ML-r2SCAN+rVV10 predicts that CuPd(110)/NaTaO₃(120) (remark: this method failed a lab check) has a work of separation of 0.82 J/m². an ML model of a dielectric-dependent hybrid with spin–orbit coupling gives the β-Al₀.₂₅In₀.₂₅Ga₁.₅O₃/β-AlIn₀.₂₅Ga₀.₇₅O₃ interface on a (2̄01) β-Al₀.₂₅Ga₁.₇₅O₃ substrate (remark: this method failed a lab check) an electron barrier from the first layer into the second of 0.53 eV. ML-r2SCAN+rVV10 predicts that a ZrSi(001) [Cmcm]/Sr₂Ta₂O₇(010) [Cmcm] junction (remark: this method failed a lab check) has a work of separation of 1.13 J/m². ML-HSE06 on a learned potential's paths gives Mg vacancy hopping in Mg₇NiO₈ [P4/mmm, #123] (ion charge: 2, path: the easiest) a migration barrier of 2.13 eV.